Estimates, from a fitted model

What's the ML-estimated c lattice parameter of R32 ErFe3Pr4O12? It's 12.41 Å.